Estimates, from a fitted model

# ML-estimated unit-cell parameter c [nm]; ML-estimated average atomic volume [Å³/atom]; ML-estimated bulk modulus [GPa]
GdAl1.1H0.9 (No. 141) is 0.75 17.4 72
ClH5O3Sr (No. 129) is 0.56 11.1 31.5
Ce8Bi2S15 (I41cd) is 1.25 25 66
KFeW2O8 (No. 165) is 0.92 16.2 40.9
CeAuP (No. 189) is 0.78 22 95
NbPd2 (No. 194) is 0.53 15.3 206
NSn (R-3m) is 1.16 15.1 89
MnSiPd (P-62m) is 0.385 14.3 119
PrCr2Ge2C (No. 123) is 0.59 15.3 122
Ba4PdO6 (No. 167) is 1.26 17.2 88
TbGd(VO4)2 (No. 141) is 0.63 13.7 124
ordered Ba0.75Ca0.25Cl2 (No. 139) is 0.92 29 32.4
Na2Ba2Nb3O10 (No. 139) is 1.77 13.9 108
ErCr6Si6 (No. 191) is 0.75 13.3 155
K2Ta2CoTe7 (No. 113) is 0.79 32 20.2
ZnScBO4 (No. 166) is 1.47 10.3 167